# Machine-learning estimates for real and hypothetical materials (not calculations)

[ML-r2SCAN] V2Mg5 (R-3m): bulk modulus B0 = 53 GPa
[ML-r2SCAN+rVV10 with HSE06 band edges] NdHg(100) contact to hexagonal CdSe(11-20) (remark: this method failed a lab check; 4f levels left out): electron Schottky barrier = -0.34 eV